ML-DFT-HSE06 gives Bi2MgSe4 (R-3m) a high-frequency dielectric constant ε_∞ of 11.1.

ML-DFT-HSE06 predicts that LiAgPa2S6 (R3, no. 146) has a high-frequency dielectric constant ε_∞ of 7.61.

ML-DFT-r2SCAN predicts that Cs2K2Rb2SiCF14 (P-1, no. 2) has a high-frequency dielectric constant ε_∞ of 1.94.

ML-r2SCAN+rVV10 and PBEsol+U predicts that CaMg2MnIn4As2S14 (Cm, no. 8) has a high-frequency dielectric constant ε_∞ of 7.33.

ML-r2SCANh predicts that beta-NH4LiSO4 (Pna21, no. 33) has a high-frequency dielectric constant ε_∞ of 2.24.

ML-DFT-HSE06 predicts that K2CuNiF6 (P4/mmm) has a high-frequency dielectric constant ε_∞ of 2.47.

ML-DFT-r2SCAN predicts that InGa5N6 (P3m1, no. 156) has an electronic contribution to the dielectric constant from r2SCAN of 5.83.

ML-HSE06, on the structure from r2SCAN predicts that RbTlGeO3 (P-1, no. 2) has a high-frequency dielectric constant ε_∞ of 3.29.